Q: What does ML-HSE06 give for Mg at the Cu position in Cu₂ZnSiTe₂S₂ [C2, no. 5] (remark: further charges may be stable)?
A: The charge-state transition level (+1/0) referenced to the VBM is 1.69 eV.

Task: estimate the ML-r2SCAN+rVV10 with HSE06 band edges result for Sb at the Ge position in Cu₂CdGeTe₃S [Cm, no. 8] (remark: further charges may be stable).
Answer: charge-state transition level (+1/0) referenced to the VBM 0.48 eV

Task: estimate the ML-r2SCAN with HSE06 band edges result for N at the O position in aluminum antimonate [C2/m, no. 12] (remark: further charges may be stable).
Answer: charge-state transition level (+1/0) referenced to the VBM 0.53 eV

Task: estimate the ML-r2SCAN with HSE06 band edges result for C vacancy in MgB2C2 [Cmce] (remark: further charges may be stable).
Answer: charge-state transition level (+1/0) referenced to the VBM 1.07 eV

Task: estimate the ML-HSE06 result for the Al self-interstitial in ordered In₀.₅Al₀.₅P [R3m, no. 160] (remark: further charges may be stable).
Answer: charge-state transition level (+1/0) referenced to the VBM 2.08 eV

Q: What does ML-HSE06 give for H at an interstitial site in ordered InAs₀.₈₇₅P₀.₁₂₅ [F4̄3m, no. 216] (remark: further charges may be stable)?
A: The charge-state transition level (+1/0) referenced to the VBM is 0.53 eV.

Task: estimate the ML-HSE06 result for Cl at the O position in Ca₂MgO₃ [P3̄m1, no. 164] (remark: further charges may be stable).
Answer: charge-state transition level (+1/0) referenced to the VBM 5.70 eV

Q: What does ML-r2SCAN+rVV10 with HSE06 band edges give for I on Te's site in CaTe [Fm-3m] (remark: further charges may be stable)?
A: The charge-state transition level (+1/0) referenced to the VBM is 2.25 eV.

Task: estimate the ML-HSE06 result for As on Al's site in Ga3AlAs4 [P-43m] (remark: further charges may be stable).
Answer: charge-state transition level (+1/0) referenced to the VBM 1.02 eV

Task: estimate the ML-r2SCAN with HSE06 band edges result for a Ba antisite on the As site in barium arsenide [P3̄m1, no. 164] (remark: further charges may be stable).
Answer: charge-state transition level (+1/0) referenced to the VBM 0.87 eV

Task: estimate the ML-DD-RSH-CAM result for K at the Ba position in BaBiSbO₆ [P3̄1c, no. 163] (remark: further charges may be stable).
Answer: charge-state transition level (+1/0) referenced to the VBM 1.79 eV

Q: What does ML-r2SCAN+rVV10 with HSE06 band edges give for interstitial Ag in Ag2O(SO3)2 [Pba2] (remark: further charges may be stable)?
A: The charge-state transition level (+1/0) referenced to the VBM is 3.20 eV.

Q: What does ML-r2SCAN with HSE06 band edges give for Cl at the O position in Li₂Sn₆O₁₃ [R3̄m, no. 166] (remark: further charges may be stable)?
A: The charge-state transition level (+1/0) referenced to the VBM is 3.53 eV.

Q: What does ML-r2SCAN with HSE06 band edges give for Y at the Hf position in Mg₂HfO₄ [C2/m, no. 12] (remark: further charges may be stable)?
A: The charge-state transition level (+1/0) referenced to the VBM is 0.35 eV.

Q: What does ML-HSE06 give for H at an interstitial site in zinc metatitanate [R3c, no. 161] (remark: further charges may be stable)?
A: The charge-state transition level (+1/0) referenced to the VBM is 3.80 eV.

Task: estimate the ML-r2SCAN with HSE06 band edges result for P on Si's site in Cu2HgSiSe2S2 [Fmm2] (remark: further charges may be stable).
Answer: charge-state transition level (+1/0) referenced to the VBM 1.26 eV

Q: What does ML-r2SCAN with HSE06 band edges give for Se at the P position in Na₄SnHg₃P₄ [P1̄, no. 2] (remark: further charges may be stable)?
A: The charge-state transition level (+1/0) referenced to the VBM is 0.83 eV.

Task: estimate the ML-r2SCAN+rVV10 with HSE06 band edges result for a P vacancy in BaCa₂P₂ [P3̄m1, no. 164] (remark: further charges may be stable).
Answer: charge-state transition level (+1/0) referenced to the VBM 2.07 eV

Task: estimate the ML-HSE06 result for F at the Te position in Cu₂HfTe₂Se [C2/m, no. 12] (remark: further charges may be stable).
Answer: charge-state transition level (+1/0) referenced to the VBM 0.83 eV

Q: What does ML-r2SCAN+rVV10 with HSE06 band edges give for Br at the O position in vanadium(V) oxide [Pmmn, no. 59] (remark: further charges may be stable)?
A: The charge-state transition level (+1/0) referenced to the VBM is 2.58 eV.

Task: estimate the ML-HSE06 result for W at an interstitial site in Al₂MoO₆ [C2, no. 5] (remark: further charges may be stable).
Answer: charge-state transition level (+1/0) referenced to the VBM 3.79 eV

Task: estimate the ML-r2SCAN with HSE06 band edges result for W at the Ta position in lanthanum tantalate [P2₁/c, no. 14] (remark: further charges may be stable).
Answer: charge-state transition level (+1/0) referenced to the VBM 3.82 eV

Task: estimate the ML-r2SCAN with HSE06 band edges result for Sb on Ge's site in Dy3CuGeSe7 [P63] (remark: further charges may be stable; 4f levels left out).
Answer: charge-state transition level (+1/0) referenced to the VBM 1.15 eV